{"compound": "LiCuBaF6", "space_group": "P-31c", "method": "ML-DFT (r2SCAN)", "effective mass of electrons [m_e]": 46}
{"compound": "Pb3Tc/amorphous ZrO2 gate stack", "method": "ML-DFT (r2SCAN)", "remark": "a learned potential made the glass", "ideal work of separation with unrelaxed surfaces [J/m2]": 0.26}
{"compound": "amorphous Y36Ge28Ta28Te8 oxide", "method": "ML-DFT (r2SCAN)", "remark": "a learned potential made the glass", "total dielectric constant (electronic + ionic)": 15.1}
{"compound": "V5Ge3", "space_group": "P63/mcm", "system": "(10-12) surface", "method": "ML-DFT (r2SCAN)", "E_vac − EF [eV]": 4.44}
{"compound": "intermetallic NbMnCo", "space_group": "P-4m2", "method": "ML-DFT (r2SCAN)", "predicted Eg [eV]": 0.00}
{"compound": "MoSi2 in contact with N-terminated diamond(110)", "method": "ML-r2SCAN with HSE06 band edges", "remark": "this method failed a lab check", "n-type Schottky barrier [eV]": 2.56}
{"compound": "LiIn3P2S2", "space_group": "P-4m2", "system": "As on S's site", "method": "an ML model of the study of a defect (r2SCAN+rVV10, against HSE06's band edges)", "remark": "further charges may be stable", "defect formation energy E_f (EF at midgap, most favorable chemical potentials) [eV]": 1.00}
{"compound": "In0.1875Al0.625Ga0.1875P/Si0.0625Ge0.9375 on Ge(110)", "method": "ML-HSE06 + spin-orbit coupling", "remark": "this method failed a lab check", "conduction band offset of Si0.0625Ge0.9375 with respect to In0.1875Al0.625Ga0.1875P [eV]": -0.04}
{"compound": "Sc6Hf4Si3Se13", "space_group": "Pmn21", "method": "ML-TASK", "predicted Eg [eV]": 0.00}
{"compound": "amorphous Y90Sc10 oxide", "method": "ML-DFT (r2SCAN)", "remark": "a learned potential made the glass", "total dielectric constant (electronic + ionic)": 18.3}
{"compound": "Be3Y/amorphous HfO2 gate stack, with 4.5 interfacial O atoms per nm²", "method": "ML-DFT (r2SCAN)", "remark": "a learned potential made the glass", "ideal work of separation with unrelaxed surfaces [J/m2]": 3.44}
{"compound": "Cs5Sr2Ge2AuBr16", "space_group": "R-3", "method": "ML-hybrid DFT (HSE06)", "predicted Eg [eV]": 3.02}
{"compound": "BaO2 (barium oxide)", "space_group": "Imma", "system": "(010)-oriented surface", "method": "ML-DFT (r2SCAN)", "surface energy σ [J/m2]": 0.35}
{"compound": "Sm2O2Te(103) [I4/mmm] covered by SrTiO3(110) [Pm-3m]", "method": "ML-r2SCAN+rVV10", "remark": "this method failed a lab check", "work of separation (WoS) [J/m2]": 1.39}
{"compound": "Na2RbPO4", "space_group": "Pmn21", "method": "ML-DFT (r2SCAN)", "effective mass of electrons [m_e]": 0.48}
{"compound": "NbB in contact with GaAs(110)", "method": "ML-DFT (r2SCAN)", "interfacial energy per unit area (γ_int) [J/m2]": 1.52}
{"compound": "CaGa2Mo3O13 (calcium gallium molybdenum oxide)", "space_group": "P4/mmm", "method": "ML-DFT (r2SCAN)", "clamped-ion dielectric permittivity ε(∞)": 3.57}
{"compound": "Sn3Co2Al3Y8Na", "space_group": "P2/c", "method": "ML-DFT (r2SCAN)", "G [GPa]": 33.8}
{"compound": "crystalline Ir3TaC4/amorphous ZrO2 gate stack, with 4.5 interfacial O atoms per nm²", "method": "ML-DFT (r2SCAN)", "remark": "a learned potential made the glass", "ideal work of separation with unrelaxed surfaces [J/m2]": 3.28}
{"compound": "intermetallic Ni3Ag10", "space_group": "P63/mmc", "method": "ML-DFT (r2SCAN)", "orientation-averaged linear expansion coefficient α(300 K) [ppm/°C]": 18.1}
{"compound": "Na3PuIn3S10", "space_group": "P4mm", "method": "ML-DFT (r2SCAN)", "effective mass of electrons [m_e]": 16.7}
{"compound": "CuHgMn2O6 (copper mercury manganese oxide)", "space_group": "P-1", "method": "ML-r2SCAN+U", "G [GPa]": 37.3}
{"compound": "ZnBeTe2 (zinc beryllium telluride)", "space_group": "Fd-3m", "system": "tellurium vacancy hopping, ion charge: -2, path: the easiest", "method": "ML-HSE06 on a learned potential's paths", "E_mig [eV]": 1.25}
{"compound": "Ir(001) coating on WO3(010)", "method": "ML-r2SCAN+rVV10 with HSE06 band edges", "n-type Schottky barrier [eV]": 0.05}